Au(100) contact to 1L MoSSe (S side down) by ML-r2SCAN+rVV10 with HSE06 band edges (remark: this method failed a lab check) → n-type Schottky barrier height 0.51 eV
Ga(010) contact to 1L BiOI by ML-r2SCAN+rVV10 with HSE06 band edges (remark: this method failed a lab check) → n-type Schottky barrier height -0.36 eV
TaS$_2$ contact to 1L MoTe$_2$ by ML-r2SCAN+rVV10 with HSE06 band edges (remark: this method failed a lab check) → n-type Schottky barrier height 1.43 eV
NiSi$_2$(111) contact to 1L PdSe$_2$ by ML-r2SCAN+rVV10 with HSE06 band edges (remark: this method failed a lab check) → n-type Schottky barrier height 0.98 eV
Sn(101) contact to 1L BiOBr by ML-r2SCAN+rVV10 with HSE06 band edges (remark: this method failed a lab check) → n-type Schottky barrier height -0.35 eV
Rh(100) contact to 1L α-In$_2$Se$_3$ (tetrahedral In down) by ML-r2SCAN+rVV10 with HSE06 band edges (remark: this method failed a lab check) → n-type Schottky barrier height 0.14 eV
Mo(110) contact to 1L WSe$_2$ by ML-r2SCAN+rVV10 with HSE06 band edges (remark: this method failed a lab check) → n-type Schottky barrier height 0.74 eV
Ni(100) contact to 1L MoSSe (Se side down) by ML-r2SCAN+rVV10 with HSE06 band edges (remark: this method failed a lab check) → n-type Schottky barrier height 0.94 eV
RuO$_2$(110) contact to 1L WSi$_2$N$_4$ by ML-r2SCAN+rVV10 with HSE06 band edges (remark: this method failed a lab check) → n-type Schottky barrier height 2.06 eV
Al(110) contact to 1L SnSe$_2$ by ML-r2SCAN+rVV10 with HSE06 band edges (remark: this method failed a lab check) → n-type Schottky barrier height 0.43 eV
TiN(110) contact to 1L WSi$_2$N$_4$ by ML-r2SCAN+rVV10 with HSE06 band edges (remark: this method failed a lab check) → n-type Schottky barrier height 0.11 eV
Zn(10-10) contact to 1L HfS$_2$ by ML-r2SCAN+rVV10 with HSE06 band edges (remark: this method failed a lab check) → n-type Schottky barrier height 0.29 eV
Td-WTe$_2$ contact to 1L arsenene by ML-r2SCAN+rVV10 with HSE06 band edges (remark: this method failed a lab check) → n-type Schottky barrier height 1.18 eV
TiC(100) contact to 1L SnSe$_2$ by ML-r2SCAN+rVV10 with HSE06 band edges (remark: this method failed a lab check) → n-type Schottky barrier height 0.08 eV
monolayer phosphorene on NbC(100) by ML-r2SCAN+rVV10 with HSE06 band edges (remark: this method failed a lab check) → n-type Schottky barrier height 0.17 eV
Ag(111) contact to 1L arsenene by ML-r2SCAN+rVV10 with HSE06 band edges (remark: this method failed a lab check) → n-type Schottky barrier height 0.52 eV
Bi(0001) contact to 1L GaSe by ML-r2SCAN+rVV10 with HSE06 band edges (remark: this method failed a lab check) → n-type Schottky barrier height 0.64 eV
ZrC(100) contact to 1L ZrSe$_2$ by ML-r2SCAN+rVV10 with HSE06 band edges (remark: this method failed a lab check) → n-type Schottky barrier height 0.20 eV
TaS$_2$ contact to 1L MoSe$_2$ by ML-r2SCAN+rVV10 with HSE06 band edges (remark: this method failed a lab check) → n-type Schottky barrier height 1.77 eV
NiTe$_2$ contact to 1L PbI$_2$ by ML-r2SCAN+rVV10 with HSE06 band edges (remark: this method failed a lab check) → n-type Schottky barrier height 0.36 eV
monolayer WSSe (S side down) on Nb2CS2 by ML-r2SCAN+rVV10 with HSE06 band edges (remark: this method failed a lab check) → n-type Schottky barrier height 1.51 eV
monolayer HfS2 on NiSi2(111) by ML-r2SCAN+rVV10 with HSE06 band edges (remark: this method failed a lab check) → n-type Schottky barrier height 0.35 eV
Ir(111) contact to 1L MoSe$_2$ by ML-r2SCAN+rVV10 with HSE06 band edges (remark: this method failed a lab check) → n-type Schottky barrier height 0.90 eV
monolayer ZrSe2 on TiS2 by ML-r2SCAN+rVV10 with HSE06 band edges (remark: this method failed a lab check) → n-type Schottky barrier height 0.88 eV